Surrogate-model predictions

According to ML-r2SCAN+rVV10, a RuAl(110)/Pt(110) junction has an ideal work of separation of 4.3 J/m².